Estimated by a model fitted to DFT

α-Al2O3, C on O's site next to interstitial N by estimated HSE06 (remark: shallow levels aren't counted) => +5/+3 level relative to the VBM 1.05 eV